Estimated by a model fitted to DFT

ML-r²SCAN+rVV10 predicts that Im-3m Nb(110) on Fm-3m Pd(111) has an interface separation energy of 5.05 J m-2.

ML-r²SCAN+rVV10 gives I4/mmm HfH2(101) on Pnma BaSi2O5(100) (remark: this method failed a lab check: work of separation) an interface separation energy of 0.34 J m-2.

ML-r²SCAN+rVV10 predicts that Li₂S (110)/InGaP₂ (112) [zincblende (110)] has an interface separation energy of 1.21 J m-2.

ML-r²SCAN+rVV10 predicts that LaZn (110)/Cs₂TeBr₆ (100) (remark: this method failed a lab check: work of separation) has an interface separation energy of 0.39 J m-2.

ML-r²SCAN+rVV10 gives NaF (100)/Sc₄C₃ (100) an interface separation energy of 1.05 J m-2.

ML-r²SCAN+rVV10 predicts that ZrRh₃ (111)/LaSn₃ (100) has an interface separation energy of 3.3 J m-2.

ML-r²SCAN+rVV10 predicts that Cu₂CdGeTe₄ (001)/cubic CdS (110) has an interface separation energy of 0.52 J m-2.

ML-r²SCAN+rVV10 gives Nb (110) on SnO₂ (101) (rutile structure) (remark: this method failed a lab check: a work of adhesion's change between two substrates) a work of interfacial separation per unit area of 4.03 J m-2.

ML-r²SCAN+rVV10 predicts that Ti (0001)/NbSe₂ (0001) has an interface separation energy of 3.02 J m-2.

ML-r²SCAN+rVV10 gives Cmcm TiSi2(001) on Pnma MoGe2(101) an interface separation energy of 2.54 J m-2.

ML-r²SCAN+rVV10 gives Pm-3m ScPt3(110) on P4132 Ta3Al2C(110) an interface separation energy of 5.21 J m-2.

ML-r²SCAN+rVV10 gives I41md TaAs(101) on Fm-3m Th(110) an interface separation energy of 2.89 J m-2.

ML-r²SCAN+rVV10 predicts that I41/amd MoB(001) on F-43m ScPdSb(100) (remark: this method failed a lab check: work of separation) has an interface separation energy of 2.18 J m-2.

ML-r²SCAN+rVV10 gives Pm-3n Mo3Si(111) on P63/mmc Os(0001) an interface separation energy of 5.28 J m-2.

ML-r²SCAN+rVV10 predicts that V₂AlC (0001)/PtGeSe (010) (remark: this method failed a lab check: work of separation) has an interface separation energy of 3.06 J m-2.

ML-r²SCAN+rVV10 gives Co₂MnSi (111)/CuAu (110) an interface separation energy of 3.21 J m-2.

ML-r²SCAN+rVV10 predicts that cubic CdS (100)/SrCl₂ (111) has an interface separation energy of 0.35 J m-2.

ML-r²SCAN+rVV10 gives NbRh₃ (100)/Ru₅Si₃ (100) an interface separation energy of 5.05 J m-2.

ML-r²SCAN+rVV10 gives Cr (110) on V₂O₅ (001) (shcherbinaite structure) (remark: this method failed a lab check: a work of adhesion's change between two substrates) a work of interfacial separation per unit area of 2.17 J m-2.

ML-r²SCAN+rVV10 predicts that Ti₂O (10-10)/TaTe₂ (20-1) has an interface separation energy of 2.13 J m-2.

ML-r²SCAN+rVV10 gives Ba (110) on BaSO₄ (100) (baryte structure) (remark: this method failed a lab check: a work of adhesion's change between two substrates) a work of interfacial separation per unit area of 0.9 J m-2.

ML-r²SCAN+rVV10 predicts that P4/mmm MnAl(001) on P42/mnm SnO2(100) (remark: this method failed a lab check: work of separation) has an interface separation energy of 3.04 J m-2.

ML-r²SCAN+rVV10 predicts that Mo (111)/TiGe₂ (010) has an interface separation energy of 3.97 J m-2.

ML-r²SCAN+rVV10 predicts that Al (111)/Si₂N₂O (100) (remark: this method failed a lab check: work of separation) has an interface separation energy of 2.57 J m-2.